Machine-learning estimates, not calculations

HfO2 in Pca2_1, #29, complex formed by a substitutional Li impurity at the Hf site and a substitutional Li impurity at the Hf site | ML-predicted DFT-HSE06 | binding energy of the complex (neutral pair from neutral constituents, energy released on pairing): 1.64 eV